Machine-learning estimates for materials that may not exist.

Rh (111) on top of LaAlO₃ (10−14) was studied in ML-r2SCAN+rVV10 with HSE06 band edges, where its Φ_Bn equals 2.04 eV.
K (110) on top of KBr (110) was studied in ML-r2SCAN+rVV10 with HSE06 band edges, where its Φ_Bn equals 0.64 eV.
Rh(001) on BeAl2O4(101) (olivine structure) was studied in ML-r2SCAN+rVV10 with HSE06 band edges, where its Φ_Bn equals 4.92 eV.
Within ML-r2SCAN+rVV10 with HSE06 band edges, Os (0001) on top of WO₃ (010) is found to have a Φ_Bn of 0.02 eV.
Zn (0001) on top of LiYF₄ (101) was studied in ML-r2SCAN+rVV10 with HSE06 band edges, where its Φ_Bn equals 3.87 eV.
Mg(0001) on Ta2O5(111) (B-type pentoxide structure) was studied in ML-r2SCAN+rVV10 with HSE06 band edges, where its Φ_Bn equals 0.47 eV.
Pb (111) on top of Si-terminated La₂SiO₅ (010) was studied in ML-r2SCAN+rVV10 with HSE06 band edges, where its Φ_Bn equals 2.20 eV.
Fe (110) on top of Zr-terminated SrZrO₃ (101) was studied in ML-r2SCAN+rVV10 with HSE06 band edges, where its Φ_Bn equals 1.85 eV.
Rh (111) on top of Hf-terminated SrHfO₃ (101) was studied in ML-r2SCAN+rVV10 with HSE06 band edges, where its Φ_Bn equals 3.08 eV.
Within ML-r2SCAN+rVV10 with HSE06 band edges, Y (0001) on top of tetragonal zirconia-structured ZrO₂ (101) is found to have a Φ_Bn of 0.93 eV.
Within ML-r2SCAN+rVV10 with HSE06 band edges, Rh (001) on top of LaOBr (001) is found to have a Φ_Bn of 1.69 eV.
Within ML-r2SCAN+rVV10 with HSE06 band edges, Ni (001) on top of Y₂SiO₅ (−111) is found to have a Φ_Bn of 2.95 eV.
Within ML-r2SCAN+rVV10 with HSE06 band edges, Be (0001) on top of rutile-structured TiO₂ (101) is found to have a Φ_Bn of 0.42 eV.
Au(111) on MgGa2O4(001) (spinel structure) was studied in ML-r2SCAN+rVV10 with HSE06 band edges, where its Φ_Bn equals 2.26 eV.
Within ML-r2SCAN+rVV10 with HSE06 band edges, Al₃Sc (111) on top of Zr-terminated CaZrO₃ (010) is found to have a Φ_Bn of 1.63 eV.
Within ML-r2SCAN+rVV10 with HSE06 band edges, Pd (111) on top of 4H-structured SiC (11−20) is found to have a Φ_Bn of 1.77 eV.
Within ML-r2SCAN+rVV10 with HSE06 band edges, Sn(100) on Y2SiO5(−111) (X2 oxyorthosilicate structure) is found to have a Φ_Bn of 2.92 eV.
Y (0001) on top of Mg₂SiO₄ (100) was studied in ML-r2SCAN+rVV10 with HSE06 band edges, where its Φ_Bn equals 1.77 eV.
TiN (001) on top of YF₃ (010) was studied in ML-r2SCAN+rVV10 with HSE06 band edges, where its Φ_Bn equals 2.26 eV.
Within ML-r2SCAN+rVV10 with HSE06 band edges, Cu (111) on top of Mg₂SiO₄ (100) is found to have a Φ_Bn of 3.59 eV.
Ga (010) on top of CaF₂ (110) was studied in ML-r2SCAN+rVV10 with HSE06 band edges, where its Φ_Bn equals 4.18 eV.
Pb (001) on top of bixbyite-structured In₂O₃ (110) was studied in ML-r2SCAN+rVV10 with HSE06 band edges, where its Φ_Bn equals -0.19 eV.
Within ML-r2SCAN+rVV10 with HSE06 band edges, Cu(111) on ZnAl2O4(001) (spinel structure) is found to have a Φ_Bn of 2.64 eV.
Sb (0001) on top of LaScO₃ (010) was studied in ML-r2SCAN+rVV10 with HSE06 band edges, where its Φ_Bn equals 2.94 eV.